Crystal & Space group & System & Functional & Remark & Result \\
\hline
AlAsS4 & P3121 & - & ML-DFT-r2SCAN & without LO-TO splitting & maximum zone-center phonon frequency (no LO-TO splitting) 496 cm-1 \\
Pb(111) on CdF2(111) (fluorite structure) & - & - & ML-r²SCAN+rVV10 with HSE06 band edges & - & n-type Schottky barrier height 0.22 eV \\
glassy 96HfO$_{2}$–4TiO$_{2}$ (mol%) & - & - & ML-DFT-r2SCAN & a learned potential made the glass & ε$_{s}$ 19.6 \\
Pd(111)/LiCl(001) interface & - & - & ML-r²SCAN+rVV10 & this method failed a lab check & ideal work of separation (W$_{sep}$) 0.59 J m-2 \\
Sn$_{2}$FePd (001) surface & Pma2, No. 28 & - & ML-RPBE & - & E$_{vac}$ − E$_{F}$ 4.20 eV \\
PbMnNa$_{2}$O$_{4}$ & Pm, No. 6 & - & ML-DFT-HSE06 & - & estimated band gap 1.27 eV \\
Nb$_{2}$PTe & P6$_{3}$/mmc, No. 194 & neutral Nb vacancy defect, in the niobium-rich limit & ML-DFT-r2SCAN & - & E$_{form}$ 1.28 eV \\
VSrF$_{5}$ & C2/c, No. 15 & - & ML-DFT-r2SCAN & without LO-TO splitting & maximum zone-center phonon frequency (no LO-TO splitting) 597 cm-1 \\
Pd$_{9}$Hf$_{2}$Sc & P4/mmm, No. 123 & - & ML-DFT-r2SCAN & - & estimated band gap 0.00 eV \\
ZnMg$_{3}$Te$_{4}$ & I-42m, No. 121 & - & ML-DFT-HSE06 & - & optical permittivity ε$_{opt}$ 5.51 \\
SrSb$_{2}$O$_{6}$ & Pbam, No. 55 & - & ML-DFT-r2SCAN & - & average lattice thermal conductivity κ$_{L}$ at 300 K without isotope scattering (Boltzmann transport equation, r2SCAN) 8.3 W/(m K) \\
CuAl3As2Te2 & C2 & (101) surface & ML-DFT-r2SCAN & - & ionization potential (IP) 5.18 eV \\
rhombohedral Al$_{2}$O$_{3}$(01-12)/orthorhombic SiS$_{2}$(100) stack & - & - & ML-r²SCAN+rVV10 with HSE06 band edges & - & band offset VBM(film) − VBM(substrate) -0.87 eV \\
InBiS$_{2}$ & P3m1, No. 156 & temperature: 300 & ML-r²SCAN+rVV10 & - & average lattice thermal conductivity κ$_{L}$ at 300 K without isotope scattering (Boltzmann transport equation, r2SCAN) 1.29 W/(m K) \\
La6SiN4 & P3m1 & - & ML-DFT-PBEsol & - & formation energy per atom -1.15 eV/atom \\
AgLiSe$_{4}$ & P2$_{1}$2$_{1}$2, No. 18 & - & ML-DFT-r2SCAN & - & shear modulus G 12.1 GPa \\
Tl(0001) on PbWO4(101) (scheelite structure) & - & - & ML-r²SCAN+rVV10 & this method failed a lab check & ideal work of separation (W$_{sep}$) 0.38 J m-2 \\
BiLaCaSe & R3m, No. 160 & - & ML-r²SCAN+rVV10 & - & average electron effective mass 0.38 m_0 \\
Fe$_{2}$Sc$_{10}$C$_{4}$O$_{3}$ & I-43m, No. 217 & - & ML-DFT-r2SCAN & - & plasma frequency 0.97 eV \\
Al$_{0.8}$Zr$_{0.2}$O$_{1.6}$ gate dielectric on GaP & - & - & ML-r²SCAN with hybrid band edges & a learned potential made the glass; this method failed a lab check & conduction-band offset ΔE$_{c}$ (insulator relative to the semiconductor) 1.78 eV \\
Al3InGa4As2P6 & I-42d & (110) surface & ML-r²SCAN+rVV10 & - & ionization potential (IP) 5.64 eV \\
VS$_{2}$/1L-GaS & - & - & ML-r²SCAN+rVV10 & - & work of adhesion W$_{adh}$ for rigid separation 0.26 J m-2 \\
glassy As$_{32}$Te$_{36}$Se$_{32}$ & - & - & ML-r²SCAN with HSE06's shift & a learned potential made the glass; this method failed a lab check & estimated Tauc gap 0.94 eV \\
FeBa$_{2}$O$_{4}$ (210) surface & Pnma, No. 62 & - & ML-r²SCAN+U+rVV10 & - & ionization potential (IP) 4.48 eV \\
HfS & P4/nmm, No. 129 & - & ML-DFT-r2SCAN & - & bulk resistivity at room temperature 62 μΩ cm \\
amorphous S78Nb22 oxide & - & - & ML-r²SCAN+rVV10 & a learned potential made the glass & mass density 3.32 g/cc \\
Pd$_{5}$BaGe$_{3}$ (010) surface & Cmcm, No. 63 & - & ML-RPBE & - & DFT-RPBE adsorption energy E$_{ads}$ of H -0.11 eV \\
Y$_{5}$Sn$_{3}$/InGaP$_{2}$(001) & - & - & ML-r²SCAN with HSE06 band edges & this method failed a lab check & n-type Schottky barrier height 0.59 eV \\
LuCa3Hf3F21 & P4212 & - & ML-PBE0 & - & estimated band gap 10.03 eV \\
CsCN$_{5}$ & P2$_{1}$/c, No. 14 & - & ML-DFT-r2SCAN & - & bulk modulus 17.0 GPa \\
SiO$_{2}$–Nb$_{3}$Al interface & - & - & ML-DFT-r2SCAN & a learned potential made the glass; this method failed a lab check & WF_eff 3.98 eV \\
InAsP (P content 43.75%)/GaAsSb (Sb content 81.25%) heterojunction, strained to In$_{0.375}$Al$_{0.625}$As (001) & - & - & ML-HSE06 + spin-orbit coupling & this method failed a lab check & band offset CBM(second layer) − CBM(first layer) 0.69 eV \\